Estimates for ideal, clean interfaces

| formula | method | remark | work of separation W$_{sep}$ [J m-2] |
|---|---|---|---|
| Co (0001) on a NiSi (111) substrate | ML-r²SCAN+rVV10 | this method has passed no lab check, and failed one on pairs that react | 3.86 |
| Fm-3m Pt(111) on Cmcm InI(001) | ML-r²SCAN+rVV10 | this method failed a lab check: work of separation | 1.42 |
| IrO$_2$ (101)/Ca$_2$Sn (100) | ML-r²SCAN+rVV10 | this method failed a lab check: work of separation | 2.36 |
| NbIr (110)/SrSnO$_3$ (010) | ML-r²SCAN+rVV10 | this method failed a lab check: work of separation | 3.58 |
| VN (100)/Li$_2$Se (110) | ML-r²SCAN+rVV10 | this method failed a lab check: work of separation | 0.74 |
| AgMg (110) on a Ta$_2$Si (112) substrate | ML-r²SCAN+rVV10 | this method has passed no lab check, and failed one on pairs that react | 2.34 |
| Li (100)/Ir$_3$Si (110) | ML-r²SCAN+rVV10 | - | 3.55 |
| Pnnm CrB4(100) on F-43m GaSb(100) | ML-r²SCAN+rVV10 | this method failed a lab check: work of separation | 2.69 |
| Cu$_3$Au (100)/Pt (100) | ML-r²SCAN+rVV10 | - | 4.31 |
| Ni$_2$Si (001)/TbHg (100) | ML-r²SCAN+rVV10 | - | 3.7 |
| TiSi (110)/NbO (110) | ML-r²SCAN+rVV10 | - | 2.61 |
| Nb$_2$Se (100)/ZnF$_2$ (110) | ML-r²SCAN+rVV10 | this method failed a lab check: work of separation | 0.92 |
| P-31m BaSb2O6(10-12) on P42/mnm CoF2(100) | ML-r²SCAN+rVV10 | - | 0.83 |
| SrCaSn (100)/MgWO$_4$ (010) | ML-r²SCAN+rVV10 | - | 0.88 |
| Ru(0001) on Si-ended RuSi(111) (caesium chloride structure) | ML-r²SCAN+rVV10 | this method has passed no lab check, and failed one on pairs that react | 4.63 |
| SrNb$_4$O$_6$ (001)/Rb$_2$Se (111) | ML-r²SCAN+rVV10 | this method failed a lab check: work of separation | 0.39 |